Estimates, from a fitted model

fwiw the ML-estimated energy gap of Si2SAs2 is 2.57 electron volts

Na(GeS₂)₂ (ML-estimated bandgap: 2.71 eV)

Correction: the ML-estimated band gap of Sr₂ZnP₂ is 2.06 eV.

Al₂FeS₄ -> ML-estimated energy gap: 2.7 eV